# Output of a DFT surrogate for materials that may not exist (not calculations)

* Ba2Cd3Sn in Fmmm: ML-r2SCAN estimated Eg^SOC 0.00 eV
* LaPd2NaGe in I4mm: ML-r2SCAN estimated Eg^SOC 0.00 eV
* Cs4Y3ScTe8 in R-3: ML-HSE06+D3 estimated Eg^SOC 1.67 eV
* Ca10Y2Mg6Cu3Si3 in C2/m: ML-r2SCAN estimated Eg^SOC 0.01 eV
* EuICl in Pnma: ML-r2SCAN+rVV10 estimated Eg^SOC 0.90 eV
* Ag2MoTe4O12 in C2/c: ML-HSE06 estimated Eg^SOC 3.32 eV
* C17H15BK2N2O2 in P-1: ML-HSE06 estimated Eg^SOC 3.85 eV
* Cu2AuYSe4 in I-42m: ML-r2SCAN estimated Eg^SOC 0.00 eV